Approximate values from a learned model for known or invented materials

[ML-r²SCAN+rVV10 with HSE06 band edges] AcSbSe3 in P21/c, No. 14, Se_Ac center (remark: further charges may be stable): (0/-) defect level above the top of the valence band = 0.62 eV
[ML-r²SCAN with HSE06 band edges] SrSc2S4 in Pnma, Li on Sr's site (remark: further charges may be stable): (0/-) defect level above the top of the valence band = 0.09 eV
[ML-HSE06] In2P4SiZn in I-42m, No. 121, C_P center (remark: further charges may be stable): (0/-) defect level above the top of the valence band = 0.06 eV
[ML-DD-RSH-CAM] RbSmSnS4 in P212121, Sm on Rb's site (remark: further charges may be stable; 4f levels left out): (0/-) defect level above the top of the valence band = 3.52 eV
[ML-r²SCAN with HSE06 band edges] ErVO4F in P21/c, V on Er's site (remark: further charges may be stable; 4f levels left out): (0/-) defect level above the top of the valence band = 3.11 eV
[ML-DD-RSH-CAM] BaYbBS4 in C2/m, N on S's site (remark: further charges may be stable): (0/-) defect level above the top of the valence band = 1.74 eV
[ML-HSE06] AlInSb2 in I-42d, No. 122, Mg_Al center (remark: further charges may be stable): (0/-) defect level above the top of the valence band = 0.02 eV
[ML-r²SCAN+rVV10 with HSE06 band edges] AgBTe2 in I-42d, No. 122, Be_B center (remark: further charges may be stable): (0/-) defect level above the top of the valence band = 0.01 eV
[ML-HSE06] Sr3AlAs3 in Cmce, Zn on Al's site (remark: further charges may be stable): (0/-) defect level above the top of the valence band = 0.16 eV
[ML-HSE06] Rb(ClO3)2·H2O in C2/c, No. 15, Ir_O center (remark: further charges may be stable): (0/-) defect level above the top of the valence band = 4.04 eV
[ML-r²SCAN+rVV10 with HSE06 band edges] Fr2NaAcCl6 in Fm-3m, Ac vacancy (remark: further charges may be stable): (0/-) defect level above the top of the valence band = 1.92 eV
[ML-r²SCAN with HSE06 band edges] LuNbO4 in P2/c, No. 13, Ti_Nb center (remark: further charges may be stable): (0/-) defect level above the top of the valence band = 1.01 eV
[ML-r²SCAN+rVV10 with HSE06 band edges] Ga2O4Sr in Fddd, No. 70, Li_Sr center (remark: further charges may be stable): (0/-) defect level above the top of the valence band = 1.46 eV
[ML-r²SCAN with HSE06 band edges] FLaSe in P63/mmc, No. 194, Sc_La center (remark: further charges may be stable): (0/-) defect level above the top of the valence band = 2.72 eV
[ML-HSE06] AlInN2 in Pna21, No. 33, Mn_In center (remark: further charges may be stable): (0/-) defect level above the top of the valence band = 1.70 eV
[ML-HSE06] O2Zr in P21/c, No. 14, Al_Zr center (remark: further charges may be stable): (0/-) defect level above the top of the valence band = 0.94 eV
[ML-r²SCAN with HSE06 band edges] N2O2Os2Sr in R3c, No. 161, Vac_O center (remark: further charges may be stable): (0/-) defect level above the top of the valence band = 1.04 eV
[ML-DD-RSH-CAM] BaGeO8P2 in C2/m, No. 12, K_Ba center (remark: further charges may be stable): (0/-) defect level above the top of the valence band = 2.15 eV
[ML-r²SCAN with HSE06 band edges] CaLaNS in R3m, No. 160, Ti_La center (remark: further charges may be stable): (0/-) defect level above the top of the valence band = 2.49 eV
[ML-r²SCAN with HSE06 band edges] Ca2O4Sn in Pbam, No. 55, Li_Sn center (remark: further charges may be stable): (0/-) defect level above the top of the valence band = 1.35 eV
[ML-r²SCAN with HSE06 band edges] Mg3ZnO4 in Cm, Li on Zn's site (remark: further charges may be stable): (0/-) defect level above the top of the valence band = 1.54 eV
[ML-HSE06] S2W in P63/mmc, No. 194, N_S center (remark: further charges may be stable): (0/-) defect level above the top of the valence band = 0.15 eV
[ML-r²SCAN with HSE06 band edges] wurtz-stannite Ag2CdS4Si, Cd_Si center (remark: further charges may be stable): (0/-) defect level above the top of the valence band = 0.51 eV
[ML-HSE06] As3Mg2PSi2 in C2, No. 5, C_As center (remark: further charges may be stable): (0/-) defect level above the top of the valence band = 0.09 eV
[ML-HSE06] MgCd4Te5 in R3m, Al on Mg's site (remark: further charges may be stable): (0/-) defect level above the top of the valence band = 2.00 eV
[ML-r²SCAN+rVV10 with HSE06 band edges] MoSe2 in P63/mmc, No. 194, Re_Mo center (remark: further charges may be stable): (0/-) defect level above the top of the valence band = 1.38 eV
[ML-r²SCAN with HSE06 band edges] Ba4O8RhSb in Cmmm, No. 65, Po_Sb center (remark: further charges may be stable): (0/-) defect level above the top of the valence band = 0.92 eV
[ML-r²SCAN with HSE06 band edges] Ba3AlP3 in Pnma, Si on Al's site (remark: further charges may be stable): (0/-) defect level above the top of the valence band = 1.35 eV
[ML-r²SCAN with HSE06 band edges] fergusonite O4TaTb, N_O center (remark: further charges may be stable; 4f levels left out): (0/-) defect level above the top of the valence band = 1.91 eV
[ML-r²SCAN+rVV10 with HSE06 band edges] Ca5RaTe6 in C2/m, No. 12, K_Ra center (remark: further charges may be stable): (0/-) defect level above the top of the valence band = 0.09 eV
[ML-r²SCAN with HSE06 band edges] Gd2Mo3O12 in P21/c, No. 14, Gd_Mo center (remark: further charges may be stable): (0/-) defect level above the top of the valence band = 2.54 eV
[ML-HSE06] K2GeSe3 in P-1, Al on Ge's site (remark: further charges may be stable): (0/-) defect level above the top of the valence band = 0.95 eV